Neural-network predictions

ML-DFT-r2SCAN run on Cu6Bi12O25 (C2) finished: estimated V(∂Eg^dir/∂V) = 0.39 eV